{"formula": "orthorhombic InS(100) covered by cubic GaP(110)", "xc": "ML-r²SCAN+rVV10 with HSE06 band edges", "VBM of the film relative to the substrate [eV]": 1.16}